# Properties predicted by machine learning for real and hypothetical materials (not simulated directly)

Compound & Symmetry & Method & Remark & Result \\
\hline
B$_5$CN$_4$ & C2/m & ML-r2SCAN & - & intraband plasma frequency 3.33 eV \\
amorphous Sc$_{0.7}$B$_{0.3}$O$_{0.91}$N$_{0.39}$ on a 4H-SiC substrate & - & ML-r2SCAN with hybrid band edges & a learned potential made the glass; this method failed a lab check & electron tunneling barrier 0.64 eV \\
AlGaN$_2$(0001)/Ti$_3$Rh$_5$ interface & - & ML-r2SCAN & - & interface energy per unit area 1.73 J m-2 \\
a-Al$_{24.6}$P$_{11}$O$_{64.4}$ & - & ML-r2SCAN with HSE06's shift & a learned potential made the glass; this method failed a lab check & predicted Tauc gap 6.51 eV \\